Output of a DFT surrogate for real and hypothetical materials (not first-principles results).

With ML-r2SCAN, we obtain for Hf6C2Se (P-3m1) a reflectance (633 nm) of 48 %.
Calculations on BaHfSb<sub>2</sub> (P4/nmm, tetragonal) with ML-r²SCAN+rVV10 yield a reflectance (633 nm) of 37 %.
Calculations on PdRh<sub>4</sub>Ge<sub>2</sub> (R-3m, rhombohedral) with ML-r2SCAN yield a reflectance (633 nm) of 59 %.
Calculations on Sn<sub>4</sub>CAs<sub>2</sub>In (P-3m1, trigonal) with ML-r2SCAN yield a reflectance (633 nm) of 53 %.
Calculations on RaSrLa<sub>5</sub>Sc<sub>5</sub>Sn<sub>6</sub>Sb<sub>6</sub> (P4/mmm, tetragonal) with ML-r²SCAN+rVV10 yield a reflectance (633 nm) of 45 %.
With ML-r2SCAN, we obtain for TaNb<sub>2</sub>Ge (I-4, tetragonal) a reflectance (633 nm) of 56 %.
With ML-r2SCAN, we obtain for SrPtAs<sub>2</sub> (R-3m, rhombohedral) a reflectance (633 nm) of 45 %.
With ML-r²SCAN+rVV10, we obtain for HfVSe<sub>4</sub> (P2/m, monoclinic) a reflectance (633 nm) of 36 %.